Neural-network predictions for possibly hypothetical materials

When BDySr3Te6 (space group #167) is calculated with ML-r²SCAN, the shear modulus is 16.9 GPa.

We ran ML-r²SCAN on Al2Cr2O9 (space group P41212) and found that its shear modulus is 32.4 GPa.

When F6HoKRb2 (space group #147) is calculated with ML-r²SCAN, the shear modulus is 13.8 GPa.

We ran ML-r²SCAN on As2Cs2Mo2O16SnTi (space group #2) and found that its shear modulus is 19.1 GPa.